Within ML-DFT-r2SCAN, NaTa3O8 (space group P21/m) is found to have a predicted minimum vertical gap between the valence and conduction bands of 4.0 eV.
Within ML-DFT-HSE06, Rb4PbSi2S6 (space group C2) is found to have a predicted minimum vertical gap between the valence and conduction bands of 3.4 eV.
lead magnesium chromium oxide (PbMgCr2O8) (space group No. 164) was studied in ML-DFT-r2SCAN, where its predicted minimum vertical gap between the valence and conduction bands equals 2.7 eV.
Within ML-r2SCAN+U+rVV10, Al$_2$W$_3$O$_{12}$ (space group No. 230) is found to have a predicted minimum vertical gap between the valence and conduction bands of 5.0 eV.
Al$_2$TiO$_5$ (space group No. 149) was studied in ML-GW (G0W0 from r2SCAN), where its predicted minimum vertical gap between the valence and conduction bands equals 5.5 eV.
Within ML-DFT-r2SCAN, TlTmO4 (space group P21/c) (remark: 4f levels left out) is found to have a predicted minimum vertical gap between the valence and conduction bands of 1.4 eV.
Y$_8$Cd$_6$Si$_3$O$_{22}$ (space group No. 122) was studied in ML-r2SCAN+U, where its predicted minimum vertical gap between the valence and conduction bands equals 1.5 eV.
CaGa$_2$TiO$_6$ (space group No. 15) was studied in ML-DFT-r2SCAN, where its predicted minimum vertical gap between the valence and conduction bands equals 3.9 eV.
SrSnSe$_2$ (space group No. 166) was studied in ML-r2SCAN+rVV10, where its predicted minimum vertical gap between the valence and conduction bands equals 1.4 eV.
Cs$_4$MnCdGeSe$_6$ (space group No. 5) was studied in ML-r2SCAN+rVV10, where its predicted minimum vertical gap between the valence and conduction bands equals 1.8 eV.
Within ML-DFT-HSE06, K$_3$HgH$_2$I$_8$ (space group No. 13) is found to have a predicted minimum vertical gap between the valence and conduction bands of 1.9 eV.
Li$_4$Cd$_2$SnPbS$_8$ (space group No. 2) was studied in ML-r2SCAN+rVV10, where its predicted minimum vertical gap between the valence and conduction bands equals 1.5 eV.
C$_{12}$H$_{14}$Br$_2$CuN$_2$ (space group No. 14) was studied in ML-DFT-HSE06, where its predicted minimum vertical gap between the valence and conduction bands equals 3.2 eV.
Within ML-r2SCAN+rVV10, YLi$_3$Te$_3$ (space group No. 148) is found to have a predicted minimum vertical gap between the valence and conduction bands of 2.5 eV.
Within ML-DFT-HSE06, LiZnGaS$_3$ (space group No. 8) is found to have a predicted minimum vertical gap between the valence and conduction bands of 3.5 eV.
TlNdP2S7 (space group P21/c) was studied in ML-DFT-HSE06 (remark: 4f levels left out), where its predicted minimum vertical gap between the valence and conduction bands equals 3.5 eV.
Na3CuO2 (space group P42/mnm) was studied in ML-DFT-HSE06, where its predicted minimum vertical gap between the valence and conduction bands equals 3.3 eV.
FrTl$_5$Cl$_6$ (space group No. 12) was studied in ML-r2SCAN+rVV10, where its predicted minimum vertical gap between the valence and conduction bands equals 3.2 eV.
Within ML-r2SCANh, SrZnGe$_2$As$_4$ (space group No. 1) is found to have a predicted minimum vertical gap between the valence and conduction bands of 1.0 eV.
C$_{10}$H$_{11}$Bi$_3$O$_2$ (space group No. 2) was studied in ML-DFT-HSE06, where its predicted minimum vertical gap between the valence and conduction bands equals 3.1 eV.
Within ML-DFT-HSE06, LaThWO6 (space group P21/m) is found to have a predicted minimum vertical gap between the valence and conduction bands of 1.6 eV.
Within ML-r2SCAN+rVV10, C$_{12}$H$_{14}$O$_2$ (space group No. 88) is found to have a predicted minimum vertical gap between the valence and conduction bands of 3.8 eV.
Tl$_2$ZnCl$_4$ (space group No. 205) was studied in ML-DFT-HSE06, where its predicted minimum vertical gap between the valence and conduction bands equals 4.7 eV.
Within ML-DFT-HSE06, Ba$_4$Tl$_6$SbSBr$_9$ (space group No. 14) is found to have a predicted minimum vertical gap between the valence and conduction bands of 1.9 eV.
CH$_6$SbI$_3$N$_3$ (space group No. 15) was studied in ML-DFT-HSE06, where its predicted minimum vertical gap between the valence and conduction bands equals 2.6 eV.
Within ML-DFT-r2SCAN, RhV$_3$O$_9$ (space group No. 15) is found to have a predicted minimum vertical gap between the valence and conduction bands of 1.1 eV.
Cs$_2$AgPdO$_4$ (space group No. 38) was studied in ML-DFT-HSE06, where its predicted minimum vertical gap between the valence and conduction bands equals 1.8 eV.
Within ML-DFT-HSE06, MgIn$_2$Se$_2$S$_2$ (space group No. 10) is found to have a predicted minimum vertical gap between the valence and conduction bands of 2.0 eV.
Within ML-r2SCAN+rVV10, KAsSe$_2$ (space group No. 14) is found to have a predicted minimum vertical gap between the valence and conduction bands of 1.6 eV.
Within ML-r2SCAN+rVV10, ordered GeSe$_{0.8}$S$_{0.2}$ (space group No. 14) is found to have a predicted minimum vertical gap between the valence and conduction bands of 0.9 eV.
orthorhombic CaPbO$_3$ was studied in ML-r2SCAN+U, where its predicted minimum vertical gap between the valence and conduction bands equals 1.2 eV.
Within ML-DFT-r2SCAN, ZrSnTe$_3$ (space group No. 62) is found to have a predicted minimum vertical gap between the valence and conduction bands of 0.4 eV.